Machine-learning estimates (not calculations).

[ML-r²SCAN+rVV10] ordered Hf2BiSb0.5P0.5 [P-3m1]: incompressibility = 113 GPa
[ML-r2SCAN] CsC5 [C2/m]: incompressibility = 81 GPa
[ML-r2SCAN] Ca4Ta6O19 [I23]: incompressibility = 97 GPa
[ML-r2SCAN] Ti4WC5 [I4/m]: incompressibility = 294 GPa